Values estimated by a neural network (not calculations):

With an ML model of a dielectric-dependent hybrid + SOC, we obtain for LaGaO3/PbHf0.5Ti0.5O3 on YInO3(001) (remark: this method failed a lab check) an electron barrier from LaGaO3 into PbHf0.5Ti0.5O3 of -1.25 eV.
With an ML model of a dielectric-dependent hybrid + SOC, we obtain for the YAl0.5Sc0.5O3/KNbO3 heterojunction on a (001) SrTiO3 substrate (remark: this method failed a lab check) an electron barrier from YAl0.5Sc0.5O3 into KNbO3 of -3.74 eV.
With an ML model of a dielectric-dependent hybrid + SOC, we obtain for PbHf0.75Ti0.25O3/SrSn0.5Ti0.5O3 on KTa0.75Sb0.25O3(001) (remark: this method failed a lab check) an electron barrier from PbHf0.75Ti0.25O3 into SrSn0.5Ti0.5O3 of 0.88 eV.
Calculations on the β-AlGaO3/β-(Al0.75Ga0.25)2O3 heterojunction on a (001) β-Al1.5In0.25Ga0.25O3 substrate with an ML model of a dielectric-dependent hybrid + SOC (remark: this method failed a lab check) yield an electron barrier from β-AlGaO3 into β-Al1.5Ga0.5O3 of 0.39 eV.
Calculations on the La0.5Bi0.5ScO3/SrZr0.5Sn0.5O3 heterojunction on a (001) SrSnO3 substrate with an ML model of a dielectric-dependent hybrid + SOC (remark: this method failed a lab check) yield an electron barrier from La0.5Bi0.5ScO3 into SrZr0.5Sn0.5O3 of 1.63 eV.
Calculations on the BaTi0.75Ge0.25O3/CaSnO3 heterojunction on a (001) GdScO3 substrate with an ML model of a dielectric-dependent hybrid + SOC (remark: this method failed a lab check) yield an electron barrier from BaTi0.75Ge0.25O3 into CaSnO3 of 0.66 eV.
Calculations on LaAlO3/SrZr0.75Hf0.25O3 on SrHf0.25Ti0.75O3(001) with an ML model of a dielectric-dependent hybrid + SOC (remark: this method failed a lab check) yield an electron barrier from LaAlO3 into SrZr0.75Hf0.25O3 of 0.20 eV.
Calculations on La0.5Bi0.5InO3/Ba0.5Pb0.5HfO3 on NdScO3(001) with an ML model of a dielectric-dependent hybrid + SOC (remark: this method failed a lab check) yield an electron barrier from La0.5Bi0.5InO3 into Ba0.5Pb0.5HfO3 of -0.21 eV.
Calculations on the BaSn0.5Ge0.5O3/BaSn0.25Ge0.75O3 heterojunction on a (001) Ca0.5Pb0.5HfO3 substrate with an ML model of a dielectric-dependent hybrid + SOC (remark: this method failed a lab check) yield an electron barrier from BaSn0.5Ge0.5O3 into BaSn0.25Ge0.75O3 of -0.16 eV.
With an ML model of a dielectric-dependent hybrid + SOC, we obtain for β-Al0.75Ga1.25O3/β-Al1.5Ga0.5O3 on β-AlIn0.25Ga0.75O3(001) (remark: this method failed a lab check) an electron barrier from β-Al0.75Ga1.25O3 into β-Al1.5Ga0.5O3 of 0.65 eV.
With an ML model of a dielectric-dependent hybrid + SOC, we obtain for LaLuO3/Ba0.5Sr0.5HfO3 on SrHf0.75Ti0.25O3(001) (remark: this method failed a lab check) an electron barrier from LaLuO3 into Ba0.5Sr0.5HfO3 of -1.42 eV.
Calculations on the LaScO3/BiAl0.5Y0.5O3 heterojunction on a (001) BaZrO3 substrate with an ML model of a dielectric-dependent hybrid + SOC (remark: this method failed a lab check) yield an electron barrier from LaScO3 into BiAl0.5Y0.5O3 of -2.10 eV.
Calculations on the CaSn0.75Ti0.25O3/LaScO3 heterojunction on a (001) Ba0.5Sr0.5TiO3 substrate with an ML model of a dielectric-dependent hybrid + SOC (remark: this method failed a lab check) yield an electron barrier from CaSn0.75Ti0.25O3 into LaScO3 of 1.46 eV.
Calculations on β-Al0.5In0.5GaO3/β-Ga2O3 on β-AlIn0.25Ga0.75O3(−201) with an ML model of a dielectric-dependent hybrid + SOC (remark: this method failed a lab check) yield an electron barrier from β-Al0.5In0.5GaO3 into β-Ga2O3 of -0.09 eV.
Calculations on La0.5Y0.5ScO3/NaSbO3 on SrTiO3(001) with an ML model of a dielectric-dependent hybrid + SOC (remark: this method failed a lab check) yield an electron barrier from La0.5Y0.5ScO3 into NaSbO3 of -3.83 eV.
Calculations on the CaZr0.25Hf0.75O3/SrSnO3 heterojunction on a (001) SrTiO3 substrate with an ML model of a dielectric-dependent hybrid + SOC (remark: this method failed a lab check) yield an electron barrier from CaZr0.25Hf0.75O3 into SrSnO3 of -2.23 eV.
With an ML model of a dielectric-dependent hybrid + SOC, we obtain for KTa0.5Sb0.5O3/NaSbO3 on LaScO3(001) (remark: this method failed a lab check) an electron barrier from KTa0.5Sb0.5O3 into NaSbO3 of -2.09 eV.
Calculations on the Ba0.5Pb0.5HfO3/SrZrO3 heterojunction on a (001) BaTiO3 substrate with an ML model of a dielectric-dependent hybrid + SOC (remark: this method failed a lab check) yield an electron barrier from Ba0.5Pb0.5HfO3 into SrZrO3 of 1.07 eV.
Calculations on β-Al1.5In0.25Ga0.25O3/β-Al1.25In0.5Ga0.25O3 on β-In0.25Ga1.75O3(010) with an ML model of a dielectric-dependent hybrid + SOC (remark: this method failed a lab check) yield an electron barrier from β-Al1.5In0.25Ga0.25O3 into β-Al1.25In0.5Ga0.25O3 of -0.50 eV.
With an ML model of a dielectric-dependent hybrid + SOC, we obtain for the β-Al0.25In0.5Ga1.25O3/β-(In0.125Ga0.875)2O3 heterojunction on a (001) β-Ga2O3 substrate (remark: this method failed a lab check) an electron barrier from β-Al0.25In0.5Ga1.25O3 into β-In0.25Ga1.75O3 of 0.04 eV.
Calculations on the Ba0.5Sr0.5Sn0.25Ge0.75O3/Sr0.5Pb0.5SnO3 heterojunction on a (001) KNbO3 substrate with an ML model of a dielectric-dependent hybrid + SOC (remark: this method failed a lab check) yield an electron barrier from Ba0.5Sr0.5Sn0.25Ge0.75O3 into Sr0.5Pb0.5SnO3 of 1.86 eV.
With an ML model of a dielectric-dependent hybrid + SOC, we obtain for the Ba0.5Pb0.5Hf0.25Ti0.75O3/KTaO3 heterojunction on a (001) SrTiO3 substrate (remark: this method failed a lab check) an electron barrier from Ba0.5Pb0.5Hf0.25Ti0.75O3 into KTaO3 of 0.18 eV.
With an ML model of a dielectric-dependent hybrid + SOC, we obtain for the β-(In0.25Ga0.75)2O3/β-Ga2O3 heterojunction on a (010) β-Al1.25Ga0.75O3 substrate (remark: this method failed a lab check) an electron barrier from β-In0.5Ga1.5O3 into β-Ga2O3 of 0.61 eV.
With an ML model of a dielectric-dependent hybrid + SOC, we obtain for the β-AlIn0.25Ga0.75O3/β-(In0.125Ga0.875)2O3 heterojunction on a (−201) β-AlGaO3 substrate (remark: this method failed a lab check) an electron barrier from β-AlIn0.25Ga0.75O3 into β-In0.25Ga1.75O3 of -0.70 eV.
Calculations on the PbTi0.25Ge0.75O3/LaScO3 heterojunction on a (001) CaTiO3 substrate with an ML model of a dielectric-dependent hybrid + SOC (remark: this method failed a lab check) yield an electron barrier from PbTi0.25Ge0.75O3 into LaScO3 of 2.59 eV.
With an ML model of a dielectric-dependent hybrid + SOC, we obtain for β-Al0.25Ga1.75O3/β-Al0.75In0.5Ga0.75O3 on β-Al0.5In0.25Ga1.25O3(010) (remark: this method failed a lab check) an electron barrier from β-Al0.25Ga1.75O3 into β-Al0.75In0.5Ga0.75O3 of -0.25 eV.
With an ML model of a dielectric-dependent hybrid + SOC, we obtain for SrSn0.25Ti0.75O3/Ba0.5Pb0.5Hf0.25Ti0.75O3 on LaScO3(001) (remark: this method failed a lab check) an electron barrier from SrSn0.25Ti0.75O3 into Ba0.5Pb0.5Hf0.25Ti0.75O3 of -0.28 eV.
Calculations on KTa0.5Nb0.5O3/Sr0.5Pb0.5Hf0.75Ti0.25O3 on SrTiO3(001) with an ML model of a dielectric-dependent hybrid + SOC (remark: this method failed a lab check) yield an electron barrier from KTa0.5Nb0.5O3 into Sr0.5Pb0.5Hf0.75Ti0.25O3 of 1.21 eV.
With an ML model of a dielectric-dependent hybrid + SOC, we obtain for the β-(Al0.75In0.25)2O3/β-(In0.25Ga0.75)2O3 heterojunction on a (−201) β-Al1.5In0.5O3 substrate (remark: this method failed a lab check) an electron barrier from β-Al1.5In0.5O3 into β-In0.5Ga1.5O3 of -1.14 eV.
Calculations on the KTaO3/SrZrO3 heterojunction on a (001) PbSn0.5Ti0.5O3 substrate with an ML model of a dielectric-dependent hybrid + SOC (remark: this method failed a lab check) yield an electron barrier from KTaO3 into SrZrO3 of 1.86 eV.
Calculations on the YLuO3/SrSn0.5Ti0.5O3 heterojunction on a (001) NdScO3 substrate with an ML model of a dielectric-dependent hybrid + SOC (remark: this method failed a lab check) yield an electron barrier from YLuO3 into SrSn0.5Ti0.5O3 of -2.01 eV.
With an ML model of a dielectric-dependent hybrid + SOC, we obtain for the YAl0.5Sc0.5O3/K0.5Ag0.5Ta0.5Nb0.5O3 heterojunction on a (001) PbZr0.5Ti0.5O3 substrate (remark: this method failed a lab check) an electron barrier from YAl0.5Sc0.5O3 into K0.5Ag0.5Ta0.5Nb0.5O3 of -3.06 eV.